Estimated by a model fitted to DFT

Crystal; Functional; Remark; Work of separation [J m-2]
cubic yttrium hexaboride (110)/tetragonal barium titanate (210); ML-r2SCAN+rVV10; this method failed a lab check: work of separation; 1.94
cubic scandium antimonide (100)/hexagonal aluminum nitride (10-10); ML-r2SCAN+rVV10; this method failed a lab check: work of separation; 1.46
cerium(111)/magnesium gallate (001); ML-r2SCAN+rVV10; this method failed a lab check: a work of adhesion's change between two substrates; 1.56
cubic tantalum carbide (100)/cubic dysprosium dihydride (111); ML-r2SCAN+rVV10; -; 2.01